- BeP2 (beryllium phosphide) in P4_12_12: ML-DFT (r2SCAN) high-frequency relative permittivity 8.4
- As8Te3 (11-26) surface in R-3m: ML-r²SCAN+rVV10 electron work function 4.56 eV
- amorphous SiO2/HfO2 with an oxide layer of 75% U and 25% Eu: ML-DFT (r2SCAN) (remark: a learned potential made the glass; this method failed a lab check; the HfO2 is largely crystalline) ΔVth -0.221 V
- (TiO2)0.947(Al2O3)0.053 glass: ML-r²SCAN+rVV10 (remark: a learned potential made the glass) Young's modulus (Y) 127 GPa